Estimated by a model fitted to DFT

crystal; functional; remark; ideal work of separation [J/m^2]
Fm-3m Co2FeAl(111)/Im-3m Nb(100); estimated r²SCAN+rVV10; -; 5.05
P63/mmc La(0001) on Pm-3m ZrRu(100); estimated r²SCAN+rVV10; -; 4.09
P213 CoSi(111) on Fm-3m TaC(100); estimated r²SCAN+rVV10; -; 3.41
RuAl(110)/Ni2Si(210) interface; estimated r²SCAN+rVV10; this method has passed no lab check, and failed one on pairs that react; 4.13
P6_3/mmc Ti3SiC2(10-12)/P6_3/mmc Hf(10-11); estimated r²SCAN+rVV10; -; 4.09
Fm-3m Co2FeSi(111)/P2_13 PtAl(111); estimated r²SCAN+rVV10; -; 4.49
P6_3/mcm Zr5Al3C(0001)/Fddd TiSi2(010); estimated r²SCAN+rVV10; -; 3.79
R-3c Al2O3(0001)/P-3m1 CaMg2Sb2(10-11); estimated r²SCAN+rVV10; -; 1.49
Fd-3m ZrW2(111)/P2_1/c MoO2(100); estimated r²SCAN+rVV10; -; 3.61
Pm-3n V3Si(110)/I4_1/a BaAu2O4(112); estimated r²SCAN+rVV10; this method failed a lab check: work of separation; 6.35
Pnma LaCrO3(110)/P6_3/mmc AgCoO2(0001); estimated r²SCAN+rVV10; -; 1.53
R-3m RbHoO2(10-11) on F-43m AlAs(110); estimated r²SCAN+rVV10; -; 0.95